Estimates only: a machine-learned model predicted what each named method would give, and no value below is a calculation or measurement. Some random noise has been added.

Note on an extra B atom between lattice sites located at the Ge(110)/TaSi2 boundary (remark: an idealized interface): segregation energy (minimum dopant energy over interface sites minus its energy within the semiconductor) with estimated r2SCAN meta-GGA is -2.9 eV.
In estimated HSE06 hybrid DFT, the binding energy of the complex for neutral pair from neutral constituents (positive means attraction) associated with a Si atom occupying an O lattice site complexed with F at an interstitial site in monoclinic ZrO₂ is 2.51 eV.
With the estimated HSE06 hybrid DFT functional, the binding energy (positive if they attract) (between neutral defects) for Bi on O's site next to interstitial S in cubic Sc2O3 (Ia-3) works out to about 2.6 eV.
Result for Co at an interstitial site trapped by a vacant site bordered by three S in substitutional positions in diamond cubic Si (Fd-3m) (remark: all defects neutral), estimated HSE06 hybrid DFT level, interstitial-to-cluster binding energy: about 1.44 eV.
Using estimated HSE06 hybrid DFT, we find that the E_b (neutral defects, energy released on pairing) for the Ga_{Mg}-Nb_{i} associate in B1 MgO is about 2.7 eV.
We report the estimated r2SCAN meta-GGA work of adhesion (energy per area to part the interface into relaxed surfaces, leaving the impurity where the energy is lower) for a film of Pt(001) on IrO2(110) (rutile structure) with Cl impurities at 3.0e14 cm⁻² at the interface (remark: not checked against measurements) as 1.0 J/m².
Estimated HSE06 hybrid DFT predicts the binding energy (positive if they attract) (between neutral defects) for the Mn–Cr complex (Mn(i)–Cr(Sn)) in rutile tin dioxide (#136) to be 3.52 eV.
Question: For substitutional Ni next to substitutional Nb in germanium (Ge), what is the binding energy for neutral defects (positive = bound) in estimated HSE06 hybrid DFT? Answer: 1.83 eV.
If you need the pair binding energy (neutral pair from neutral constituents, > 0 is attractive) for the V_F-S_i complex in CaF2 (Fm-3m), estimated HSE06 hybrid DFT gives 5.8 eV.
The table lists the estimated r2SCAN meta-GGA segregation energy (dopant energy at the best interface site minus that inside the semiconductor) for O at an interstitial site at the junction of a-Y0.8Al0.2O1.5 and Si(001) (remark: an idealized interface; a learned potential made the glass) as -2.03 eV.
The segregation energy (minimum dopant energy over interface sites minus its energy within the semiconductor) obtained with estimated r2SCAN meta-GGA for substitutional Sn at the interface of SiGe(001) with an overlayer of NiGe (remark: an idealized interface) is -0.4 eV.
The estimated r2SCAN meta-GGA interfacial work of separation for the TiN(001)/Zr-terminated ZrB2(0001) (aluminium diboride structure) boundary decorated with 1.2e15 atoms/cm² of B (remark: not checked against measurements) is 2.89 J/m².
Our estimated r2SCAN meta-GGA estimate of the segregation energy (best interface site versus semiconductor bulk, negative values favour pile-up) for substitutional N on the Ge site where PdH meets Ge(110) (remark: an idealized interface) is about -1.7 eV.
Here the minimum segregation energy (interface minus semiconductor interior, at the most favourable site) for the Co interstitial in the interfacial region of LaSi2/SiGe(110) (remark: an idealized interface) is given by estimated r2SCAN meta-GGA as -2.44 eV.
If you need the neutral-interstitial binding energy for a vacancy decorated with four As on adjacent substitutional sites in Si (silicon) with an interstitial Cl atom attached, estimated HSE06 hybrid DFT gives 1.3 eV.
For the Ge–N complex (Ge_In–N_i) in cubic In2O3, the binding energy (positive if they attract) (between neutral defects) expected from estimated HSE06 hybrid DFT is 1.34 eV.
Turning to the vacancy-centred SeAl3V cluster in α-germanium, the estimated HSE06 hybrid DFT total binding energy (fully separated minus clustered, neutral charge states throughout) amounts to 3.62 eV.
This section concerns the Os/Si(001) heterointerface hosting the N-on-Si substitution (remark: an idealized interface), whose segregation energy per atom (most stable interface position minus a position inside the semiconductor) in estimated r2SCAN meta-GGA is -2.0 eV.
